| crystal | symmetry | method | Young's modulus [GPa] |
|---|---|---|---|
| Sr6H21RuRh2 | P3121 | ML-r2SCAN meta-GGA | 68 |